MgTiO3(10−14) (ilmenite structure)–Pb(111) interface | ML-r²SCAN+rVV10 (remark: this method failed a lab check) | work of separation 0.43 J/m²